BSe2Te3 [P63/mmc] by ML-r2SCAN => phonon-limited resistivity at 300 K 71 μΩ cm
(001)-oriented Ag6Al2Ca3Ge10Y7 surface [Pmma] by ML-r2SCAN => surface energy 0.96 J/m²